Estimated by a model fitted to DFT

estimated r2SCAN+rVV10 gives the D03 LaMg3(111)/hexagonal TaB2(10-12) interface a work of separation W_sep of 2.85 J/m². estimated r2SCAN+rVV10 gives Ru(0001) on CaO(110) (rock salt structure) (remark: this method failed a lab check: a work of adhesion's change between two substrates) a work of separation W_sep of 1.62 J/m². estimated r2SCAN+rVV10 gives the pyrite-type PdAs2(110)/cubic CoCr2O4(110) interface (remark: this method failed a lab check: work of separation) a work of separation W_sep of 1.43 J/m². estimated r2SCAN+rVV10 gives the rhombohedral SbI3(0001)/orthorhombic TlI(001) interface a work of separation W_sep of 0.21 J/m². estimated r2SCAN+rVV10 gives CuAu(101) on Sr-ended SrSnO3(010) (orthorhombic perovskite structure) (remark: this method failed a lab check: a work of adhesion's change between two substrates) a work of separation W_sep of 0.84 J/m². estimated r2SCAN+rVV10 predicts that the tetragonal Ni3P(100)/cubic LiBr(100) interface (remark: this method failed a lab check: work of separation) has a work of separation W_sep of 0.65 J/m². estimated r2SCAN+rVV10 predicts that the fcc Al(111)/cubic MgTe2(100) interface (remark: this method failed a lab check: work of separation) has a work of separation W_sep of 0.89 J/m². estimated r2SCAN+rVV10 gives Zr(0001) on top of SrMoO3(110) (remark: this method has passed no lab check, and failed one on pairs that react) a work of separation W_sep of 3.29 J/m². estimated r2SCAN+rVV10 gives the pyrite-type PdAs2(100)/tetragonal NbAs(001) interface a work of separation W_sep of 3.26 J/m². estimated r2SCAN+rVV10 gives the cubic ZnAl2O4(110)/cubic CsPbBr3(110) interface a work of separation W_sep of 0.63 J/m². estimated r2SCAN+rVV10 gives the orthorhombic ScSi(001)/hexagonal V2AlC(0001) interface a work of separation W_sep of 3.62 J/m². estimated r2SCAN+rVV10 gives P63/mmc Ti(10-11) on Cmcm SrSn(111) a work of separation W_sep of 2.14 J/m². estimated r2SCAN+rVV10 predicts that P-4m2 InGaSb2(001) [zincblende (100)] on I-43m Ca4Al6O13(100) has a work of separation W_sep of 0.81 J/m². estimated r2SCAN+rVV10 gives the orthorhombic CaZrO3(001)/cubic GaAs(110) interface a work of separation W_sep of 1.24 J/m². estimated r2SCAN+rVV10 predicts that the orthorhombic CoB(001)/CaCu5-type ThIr5(11-21) interface has a work of separation W_sep of 4.8 J/m². estimated r2SCAN+rVV10 predicts that I4/mmm Hf3Te2(001) on F-43m InSb(110) (remark: this method failed a lab check: work of separation) has a work of separation W_sep of 0.25 J/m². estimated r2SCAN+rVV10 gives C2/m Nb2Se(100) on Im-3m Ta(110) a work of separation W_sep of 3.44 J/m². estimated r2SCAN+rVV10 predicts that the fcc Al(111)/orthorhombic Cu3Sn(100) interface has a work of separation W_sep of 2.34 J/m². estimated r2SCAN+rVV10 predicts that the bcc Nb(110)/cubic LaMg(110) interface has a work of separation W_sep of 2.48 J/m². estimated r2SCAN+rVV10 predicts that the cubic Nb3Sn(111)/hexagonal Ru7B3(0001) interface has a work of separation W_sep of 5.46 J/m². estimated r2SCAN+rVV10 predicts that the cubic TaN(100)/hexagonal MnSb(10-10) interface has a work of separation W_sep of 1.18 J/m². estimated r2SCAN+rVV10 predicts that the rock-salt GdSb(100)/bcc Li(110) interface has a work of separation W_sep of 1.52 J/m². estimated r2SCAN+rVV10 gives the CrB-type NiB(111)/orthorhombic W2C(111) interface a work of separation W_sep of 4.11 J/m². estimated r2SCAN+rVV10 gives the ferroelectric orthorhombic ZrO2(100)/orthorhombic Ca2Si(011) interface a work of separation W_sep of 1.29 J/m². estimated r2SCAN+rVV10 predicts that P63/mmc Zr2InN(0001) on C2/c Cu6Sn5(110) has a work of separation W_sep of 3.29 J/m². estimated r2SCAN+rVV10 gives the hexagonal Hf(10-10)/tetragonal TlAlF4(001) interface (remark: this method failed a lab check: work of separation) a work of separation W_sep of 1.14 J/m². estimated r2SCAN+rVV10 gives K(110) on top of B-terminated MoB2(0001) (remark: this method has passed no lab check, and failed one on pairs that react) a work of separation W_sep of 1.67 J/m². estimated r2SCAN+rVV10 predicts that Pm-3m TmTl(111) on P63/mcm Ta5N6(0001) has a work of separation W_sep of 3.2 J/m². estimated r2SCAN+rVV10 predicts that the trigonal Ta2C(0001)/4H SiC(0001)B interface (remark: this method failed a lab check: work of separation) has a work of separation W_sep of 5.65 J/m². estimated r2SCAN+rVV10 predicts that the bcc Na(110)/half-Heusler NdPdBi(110) interface (remark: this method failed a lab check: work of separation) has a work of separation W_sep of 1 J/m². estimated r2SCAN+rVV10 gives the hexagonal YGa2(10-11)/hexagonal WB2(0001) interface a work of separation W_sep of 3.64 J/m². estimated r2SCAN+rVV10 predicts that the C15 YNi2(111)/rhombohedral MoS2(0001) interface (remark: this method failed a lab check: work of separation) has a work of separation W_sep of 1.84 J/m².